Estimates for ideal, clean interfaces

## Al(100) (Fm-3m) on top of InTe(100) (Fm-3m)
ML-estimated r2SCAN+rVV10 results
work of separation (WoS): 0.81 J/m^2

## Co(0001) on VSi2(0001) (C40 structure)
ML-estimated r2SCAN+rVV10 results
remark: this method has passed no lab check, and failed one on pairs that react
interfacial cleavage energy: 4.43 J/m^2

## film of La(111) on PbWO$_4$(001)
ML-estimated r2SCAN+rVV10 results
remark: this method failed a lab check: a work of adhesion's change between two substrates
interfacial cleavage energy: 1.41 J/m^2

## Cr$_2$O$_3$(01-12) (R-3c) on top of FeP$_2$(010) (Pnnm)
ML-estimated r2SCAN+rVV10 results
work of separation (WoS): 1.67 J/m^2

## Cmc21 Sr2Nb2O7(010) on P21/c Pb2O3(100)
ML-estimated r2SCAN+rVV10 results
work of separation (WoS): 0.97 J/m^2

## film of Ce(111) on Ta-terminated tungsten carbide-type TaN(10−12)
ML-estimated r2SCAN+rVV10 results
remark: this method has passed no lab check, and failed one on pairs that react
interfacial cleavage energy: 3.2 J/m^2

## HoTl(110) (Pm-3m) on top of TmAu(110) (Pm-3m)
ML-estimated r2SCAN+rVV10 results
work of separation (WoS): 1.94 J/m^2

## YIr$_2$(111) (Fd-3m) on top of VRh$_3$(111) (Pm-3m)
ML-estimated r2SCAN+rVV10 results
work of separation (WoS): 4.11 J/m^2

## P-3m1 TiSe2(0001) on P6/mmm TaB2(10-12)
ML-estimated r2SCAN+rVV10 results
work of separation (WoS): 1.52 J/m^2

## Ru$_2$B$_3$(10-10) (P6$_3$/mmc) on top of Ta$_2$C(10-10) (P-3m1)
ML-estimated r2SCAN+rVV10 results
work of separation (WoS): 6.32 J/m^2

## P6/mmm YbSi2(11-21) on Fm-3m Co(100)
ML-estimated r2SCAN+rVV10 results
work of separation (WoS): 3.57 J/m^2

## P63/mmc Ti2AlC(0001) on P63/mmc ZrNi3(10-11)
ML-estimated r2SCAN+rVV10 results
work of separation (WoS): 5.09 J/m^2

## NbTe$_4$(110) (P4/mcc) on top of Ta$_3$S$_2$(010) (Aem2)
ML-estimated r2SCAN+rVV10 results
work of separation (WoS): 0.26 J/m^2

## film of K(110) on rutile-type GeO$_2$(110)
ML-estimated r2SCAN+rVV10 results
remark: this method failed a lab check: a work of adhesion's change between two substrates
interfacial cleavage energy: 1.15 J/m^2

## Ag(111) (Fm-3m) on top of WSi$_2$(110) (I4/mmm)
ML-estimated r2SCAN+rVV10 results
work of separation (WoS): 2.3 J/m^2

## C2221 Y3TaO7(010) on I41/amd In2S3(001)
ML-estimated r2SCAN+rVV10 results
work of separation (WoS): 0.87 J/m^2